amorphous Si68Al18B14 oxynitride with 7% N by ML-r2SCAN with HSE06's shift (remark: a learned potential made the glass; this method failed a lab check) → refractive index at 633 nm 1.52